Approximate values: calculated results with some random noise added.

Checked the approximate DFT (r2SCAN) minimum computed energy of the pair at 3.83 Å relative to the pair at its shortest separation (total charge -1) for a vacancy–vacancy defect pair (V_In–V_O) in bixbyite indium sesquioxide (Ia-3) and got 1.34 eV.
In the approximate DFT (r2SCAN) description of a carbon–carbon defect pair (C_As–C_As) in zinc-blende aluminium arsenide, the minimum computed energy of the pair at 5.68 Å relative to the pair at its shortest separation (total charge -2) is about -0.3 eV.
For the (−/2−) level relative to the valence band maximum of a carbon–fluorine defect pair (C_i–F_i) in 4H-carborundum, approximate hybrid DFT (HSE06) yields about 2.73 eV.
Using approximate DFT (r2SCAN), we find that the energy to transfer the dopant from the Si0.25Ge0.75 interior to the interface for Tl_Ge or Tl_Si at the Ge/Si0.25Ge0.75(001) heterointerface (1.59×10¹⁴ cm⁻²) (remark: the alloy is an ordered stand-in) is -0.12 eV.
In approximate hybrid DFT (HSE06), the E_bind for neutral pair from neutral constituents (positive if bound) associated with an yttrium–yttrium defect pair (Y_Hf–Y_Hf) in baddeleyite-type hafnium dioxide is 0.40 eV.
If you need the valence-band offset (CaCd2P2 minus SrZrO3) for trigonal CaCd2P2(10-11)/cubic SrZrO3(100), approximate r2SCAN+rVV10 with HSE06 band edges gives 3.1 eV.
Modelling vacancy-mediated fluorine diffusion on the nitrogen sublattice in hexagonal boron nitride (P63/mmc, +3 charge state) (remark: r2SCAN's barrier changed by -0.39 eV from the smaller supercell to the larger, so it may not be converged in the cell's size; The guest and the vacancy have formal charges of one sign, so they may repel, and be kept together only by the definition; At the highest saddle the closed shell isn't the lowest electronic state) with approximate DFT (r2SCAN), one finds that the 3D migration barrier is 4.20 eV.
The segregation energy relative to bulk germanium obtained with approximate hybrid DFT (HSE06) for Pb substituting for Ge at the interface between GaAs and the Ge(001) substrate (1.55×10¹⁴ cm⁻²) is about -0.17 eV.
